# Neural-network predictions for possibly hypothetical materials (not first-principles results)

* cubic Fe3 Sc1 (Pm3̄m): ML-DFT-PBEsol intrinsic resistivity at 300 K 21 μΩ-cm
* HfNi2 (I4/mmm): ML-DFT-r2SCAN intrinsic resistivity at 300 K 17 μΩ-cm
* tetragonal Ce1 N1 V1 (P4/nmm): ML-DFT-r2SCAN intrinsic resistivity at 300 K 33 μΩ-cm
* rhombohedral La3 Pt2 (R3̄): ML-DFT-r2SCAN intrinsic resistivity at 300 K 245 μΩ-cm
* tetragonal B2 Br5 Mn6 N15 Ti12 (P4/mmm): ML-DFT-r2SCAN intrinsic resistivity at 300 K 59 μΩ-cm
* Tb2Mg9Al6In3Pt5 (P-42m): ML-DFT-r2SCAN intrinsic resistivity at 300 K 19 μΩ-cm
* tetragonal Bi4 O1 Sc5 (I4/mmm): ML-DFT-r2SCAN intrinsic resistivity at 300 K 83 μΩ-cm
* tetragonal Ag6 Al10 Ga3 Sc4 (I4̄2d): ML-DFT-r2SCAN intrinsic resistivity at 300 K 31 μΩ-cm
* monoclinic Hf7 Si1 (C2/m): ML-DFT-r2SCAN intrinsic resistivity at 300 K 117 μΩ-cm
* trigonal N1 Sc6 Zr10 (P3̄1m): ML-DFT-r2SCAN intrinsic resistivity at 300 K 152 μΩ-cm
* trigonal Cr4 In6 La2 Sc11 Ti1 (P3̄m1): ML-DFT-r2SCAN intrinsic resistivity at 300 K 123 μΩ-cm
* monoclinic As2 P1 Sc6 Te3 (C2/m): ML-DFT-r2SCAN intrinsic resistivity at 300 K 33 μΩ-cm
* Zr3Ag2Sb7 (R-3m): ML-DFT-r2SCAN intrinsic resistivity at 300 K 45 μΩ-cm
* tetragonal As4 Cd1 In2 Sn1 (I4̄2m): ML-PBEsol+SOC intrinsic resistivity at 300 K 41 μΩ-cm
* Ba4Pt2Bi5 (P2/m): ML-DFT-PBEsol intrinsic resistivity at 300 K 77 μΩ-cm
* hexagonal Ge1 H2 Ni1 Tb1 (P6₃/mmc): ML-DFT-PBEsol intrinsic resistivity at 300 K 12 μΩ-cm
* trigonal C1 N1 Re3 (P3m1): ML-DFT-r2SCAN intrinsic resistivity at 300 K 16 μΩ-cm
* cubic Mn5 Nb4 W1 (P4̄3n): ML-DFT-r2SCAN intrinsic resistivity at 300 K 25 μΩ-cm
* orthorhombic Ga3 Ni1 Y4 (Pmm2): ML-DFT-PBEsol intrinsic resistivity at 300 K 82 μΩ-cm
* orthorhombic Au1 Co1 Ta1 (Cmcm): ML-DFT-r2SCAN intrinsic resistivity at 300 K 35 μΩ-cm
* orthorhombic C3 Ta1 Ti2 (Immm): ML-DFT-PBEsol intrinsic resistivity at 300 K 13 μΩ-cm
* orthorhombic Al1 C2 Nb4 (Cmcm): ML-DFT-r2SCAN intrinsic resistivity at 300 K 44 μΩ-cm
* cubic Ca1 Ge1 La1 Zn1 (F4̄3m): ML-DFT-PBEsol intrinsic resistivity at 300 K 56 μΩ-cm
* Fe3Ni2Rh (Cmmm): ML-DFT-r2SCAN intrinsic resistivity at 300 K 6 μΩ-cm
* MnFe3Pt2Rh2 (Amm2): ML-DFT-PBEsol intrinsic resistivity at 300 K 16 μΩ-cm
* rhombohedral Cu3 Sc2 Ti6 Zn8 (R3̄m): ML-DFT-r2SCAN intrinsic resistivity at 300 K 85 μΩ-cm
* tetragonal Au3 Ba1 Ge1 (P4/nmm): ML-DFT-r2SCAN intrinsic resistivity at 300 K 71 μΩ-cm
* rhombohedral Ag3 In2 S2 (R3̄m): ML-DFT-r2SCAN intrinsic resistivity at 300 K 37 μΩ-cm
* tetragonal O4 Pd2 Tl1 (I4₁/a): ML-DFT-r2SCAN intrinsic resistivity at 300 K 32 μΩ-cm
* BaIn2Sb (P4/mbm): ML-DFT-PBEsol intrinsic resistivity at 300 K 69 μΩ-cm
* monoclinic Co8 Ga3 Ge1 Zn4 (C2/m): ML-DFT-r2SCAN intrinsic resistivity at 300 K 12 μΩ-cm
* tetragonal Mn1 O4 (I4/m): ML-DFT-PBEsol intrinsic resistivity at 300 K 83 μΩ-cm